Rough figures, taken from calculations and perturbed at random

Within approximate DFT-HSE06, In on Zn's site next to interstitial H in wurtzite ZnO [P63mc] is found to have a charge-state transition level (2+/0) referenced to the VBM of 2.27 eV.
A native O interstitial (O(i)) in ZnGaInO4 [P2/m, No. 10] (modeled as an ordered alloy) was studied in approximate DFT-HSE06, where its charge-state transition level (+/0) referenced to the VBM equals 0.92 eV.
Within approximate DFT-HSE06, F on O's site next to Mo on In's site in bixbyite In2O3 [Ia-3] is found to have a charge-state transition level (3+/2+) referenced to the VBM of 1.55 eV.
Within approximate DFT-HSE06, the vacancy-N pair (Va(S)–N(S)) in tungstenite (WS2) [P6_3/mmc, No. 194] is found to have a charge-state transition level (+/0) referenced to the VBM of 0.21 eV.
Within approximate DFT-HSE06, the Y-La pair (Y(Hf)–La(Hf)) in ferroelectric orthorhombic HfO2 (remark: the host may rearrange around La_Hf–Y_Hf(+2); the host may rearrange around La_Hf–Y_Hf(+1)) is found to have a charge-state transition level (2+/+) referenced to the VBM of 0.64 eV.
The vacancy-Si pair (Va(As)–Si(Ga)) in CuAu-I ordered GaInAs2 [P-4m2, No. 115] (modeled as an ordered alloy) was studied in approximate DFT-HSE06, where its charge-state transition level (2+/+) referenced to the VBM equals 0 eV.
Cl on O's site next to interstitial O in monoclinic ZrO2 [P21/c] was studied in approximate DFT-HSE06, where its charge-state transition level (+/−) referenced to the VBM equals 2.25 eV.
Al on Si's site next to C on Si's site in beta-Si3N4 [P63/m] was studied in approximate DFT-HSE06, where its charge-state transition level (0/−) referenced to the VBM equals 0.82 eV.
The N-Fe pair (N(O)–Fe(Ga)) in monoclinic Ga2O3 was studied in approximate DFT-HSE06 (remark: the host may rearrange around Fe_Ga–N_O(+4); Fe_Ga–N_O(+4) may not be converged; Fe_Ga–N_O(+2) has rearranged away from the named sites; the host may rearrange around Fe_Ga–N_O(+2)), where its charge-state transition level (4+/2+) referenced to the VBM equals 1.21 eV.
C on O's site next to S on O's site in alpha-quartz SiO2 [P3221] was studied in approximate DFT-HSE06 (remark: C_O–S_O(-1) has rearranged away from the named sites), where its charge-state transition level (0/−) referenced to the VBM equals 4.44 eV.
The vacancy-Ga pair (Va(As)–Ga(As)) in GaAs was studied in approximate DFT-HSE06 (remark: Ga_As–v_As can rearrange into a lower defect), where its charge-state transition level (0/−) referenced to the VBM equals 0.23 eV.
Within approximate DFT-HSE06, a vacant Si site (Va(Si)) in 4H-SiC (remark: v_Si(-4) may not be converged; v_Si can rearrange into a lower defect) is found to have a charge-state transition level (3−/4−) referenced to the VBM of 2.85 eV.
Within approximate DFT-HSE06, the Mg-Ge pair (Mg(Al)–Ge(Al)) in corundum (Al2O3) is found to have a charge-state transition level (+/0) referenced to the VBM of 0.23 eV.
Within approximate DFT-HSE06, a Si-on-B substitution (Si(B)) in BN [F-43m, No. 216] is found to have a charge-state transition level (+/−) referenced to the VBM of 5.83 eV.
Within approximate DFT-HSE06, a native C interstitial (C(i)) in C [Fd-3m, No. 227] is found to have a charge-state transition level (+/0) referenced to the VBM of 1.52 eV.
The O-F pair (O(i)–F(O)) in A-type La2O3 was studied in approximate DFT-HSE06 (remark: the host may rearrange around F_O–O_i(+1); F_O–O_i(-1) has rearranged away from the named sites), where its charge-state transition level (+/−) referenced to the VBM equals 1.67 eV.
Within approximate DFT-HSE06, the vacancy-P pair (Va(Si)–P(Si)) in zinc-blende SiGe (modeled as an ordered alloy) (remark: P_Si–v_Si(-1) can rearrange into a lower defect; P_Si–v_Si can rearrange into a lower defect) is found to have a charge-state transition level (0/−) referenced to the VBM of 0.68 eV.
Within approximate DFT-HSE06, the Ca-B pair (Ca(Al)–B(Al)) in AlN is found to have a charge-state transition level (+/0) referenced to the VBM of 0.8 eV.
The Sb-N pair (Sb(Sn)–N(O)) in rutile SnO2 was studied in approximate DFT-HSE06, where its charge-state transition level (+/0) referenced to the VBM equals 1.99 eV.
The N-O pair (N(i)–O(N)) in GaN was studied in approximate DFT-HSE06 (remark: O_N–N_i(-2) has rearranged away from the named sites), where its charge-state transition level (0/2−) referenced to the VBM equals 2.64 eV.
Within approximate DFT-HSE06, Y on Ti's site next to a vacancy of O in anatase TiO2 [I41/amd] (remark: Y_Ti–v_O(+1) is lower with its parts further apart) is found to have a charge-state transition level (2+/+) referenced to the VBM of 0.82 eV.
Within approximate DFT-HSE06, the vacancy-Bi pair (Va(Si)–Bi(Si)) in Si (remark: at or just beyond a band edge in HSE06) is found to have a charge-state transition level (−/2−) referenced to the VBM of 1.16 eV.
The vacancy-P pair (Va(W)–P(Se)) in 2H-WSe2 [P6_3/mmc, No. 194] was studied in approximate DFT-HSE06 (remark: P_Se–v_W(0) can rearrange into a lower defect; P_Se–v_W can rearrange into a lower defect), where its charge-state transition level (0/−) referenced to the VBM equals -0.06 eV.
The H-vacancy pair (H(i)–Va(Zr)) in ZrHfO4 [Pc, No. 7] (modeled as an ordered alloy) was studied in approximate DFT-HSE06 (remark: v_Zr–H_i(-5) may not be converged), where its charge-state transition level (3−/5−) referenced to the VBM equals 5.34 eV.
The vacancy-Zr pair (Va(O)–Zr(Y)) in cubic Y2O3 [Ia-3, No. 206] was studied in approximate DFT-HSE06 (remark: at or just beyond a band edge in HSE06), where its charge-state transition level (2−/3−) referenced to the VBM equals 5.84 eV.
The La-F pair (La(Zr)–F(O)) in ZrSiO4 [I4_1/amd, No. 141] was studied in approximate DFT-HSE06, where its charge-state transition level (+/0) referenced to the VBM equals -0.1 eV.